Machine-learning estimates, not calculations

compound, space group, case, functional, remark, result
monoclinic gallium sesquioxide, -, Ga-site Fe paired with vanadium at an interstitial site, estimated HSE06, shallow levels aren't counted, transition level above valence band (+1/0) 3.57 eV
bulk 2H-WSe2, -, Mg on W's site next to Si on W's site, estimated HSE06, shallow levels aren't counted, location of ε(0/-1) above the valence band edge 0.46 eV
α-quartz SiO2, -, substitutional Sr on the Si site with a single N atom replacing O as its nearest neighbour, estimated HSE06, shallow levels aren't counted, ε(0/-1) above the valence band maximum 3.07 eV
wurtzite GaN, P63mc, nearest-neighbor pair of a nitrogen vacancy and a F_N substitution, ML-predicted HSE06, shallow levels aren't counted, position of the +3/+1 level above the VBM 1.97 eV
α-Al2O3, -, As on O's site next to Ga on Al's site, ML-predicted HSE06, shallow levels aren't counted, ε(+3/+2) referenced to the valence band edge 1.59 eV
diamond cubic Si, Fd-3m, C atom at an interstitial site paired with a Li interstitial, surrogate HSE06, shallow levels aren't counted, transition level for 0/-1 relative to the VBM 1.05 eV
4H-SiC, P63mc, Al on the Si sublattice paired with La occupying one C site at nearest-neighbour distance, surrogate HSE06, shallow levels aren't counted, location of ε(0/-1) above the valence band edge 2.13 eV
polar orthorhombic HfO2, -, substitutional Mg on the Hf sublattice next to a Mn_Hf substitution, surrogate HSE06, shallow levels aren't counted, transition level above valence band (-3/-4) 3.53 eV
HfZrO4, Pc, "interstitial K next to a Na atom at an interstitial site, an ordered alloy", ML-predicted HSE06, shallow levels aren't counted, ε(+2/0) above the valence band maximum 5.05 eV
"crystalline InGaZnO4, with Ga and Zn ordered in rows", -, Mn on Ga's site next to W on In's site, ML-HSE06, shallow levels aren't counted, transition level for +2/+1 relative to the VBM 2.62 eV
orthorhombic Si2N2O, -, interstitial Co next to interstitial Cu, ML-HSE06, shallow levels aren't counted, ε(-1/-2) − E_V 5.89 eV
bixbyite In2O3, Ia-3, substitutional S on the O site paired with the F-on-O substitution at nearest-neighbour distance, surrogate HSE06, shallow levels aren't counted, transition level above valence band (+5/+3) 0.53 eV
rhombohedral AlLaO3, "R-3c, no. 167", Li substitutional on Al next to vanadium in an interstitial position, surrogate DFT-HSE06, shallow levels aren't counted, transition level ε(0/-1) measured from the VBM 3.89 eV
zinc-blende ZnSe, F-43m, F_Se-I_Se complex, ML-HSE06, shallow levels aren't counted, ε(+2/0) − E_V 1.83 eV
h-BN, P63/mmc, complex of Mg replacing a B atom and a vacancy on the B site, ML-HSE06, shallow levels aren't counted, -1/-2 charge-state transition energy above the VBM 3.75 eV
antiferrodistortive SrTiO3, -, B on Ti's site next to Y on Sr's site, surrogate HSE06, shallow levels aren't counted, "+1/0 level, VBM-referenced 0.58 eV"
β-Si3N4, -, Mn_Si substitution beside a hafnium atom occupying a silicon site, estimated HSE06, shallow levels aren't counted, position of the +1/0 level above the VBM 1.2 eV
3C-GaP, -, Ca on Ga's site next to F on P's site, ML-estimated HSE06, shallow levels aren't counted, transition level for +1/0 relative to the VBM 1.26 eV
periclase (MgO), -, complex of nitrogen at an oxygen site and interstitial copper, surrogate HSE06, shallow levels aren't counted, transition level for +3/+2 relative to the VBM 0.25 eV
monoclinic ZrO2, P21/c, nearest-neighbour pair of substitutional Ta on the Zr site and the Nb_Zr substitutional defect, surrogate HSE06, shallow levels aren't counted, position of the +1/0 level above the VBM 4.23 eV
wurtzite BeO, -, Fe_i defect immediately neighbouring a single Be vacancy, ML-predicted HSE06, shallow levels aren't counted, energy of the -1/-2 transition above the valence band top 7.6 eV
zinc-blende SiGe, F-43m, "N on Si's site next to interstitial vanadium (V, which isn't a vacancy), an ordered alloy", estimated HSE06 hybrid DFT, shallow levels aren't counted, E(+/0) - E_VBM 0.48 eV
zinc-blende GaAs, -, Ga_As-Na_Ga pair, ML-HSE06, shallow levels aren't counted, position of the -1/-2 level above the VBM 0.82 eV
2H-MoS₂, #194, F at the S position neighboring vanadium at an interstitial site, estimated HSE06 hybrid DFT, shallow levels aren't counted, (+1/0) donor level above the valence band 1 eV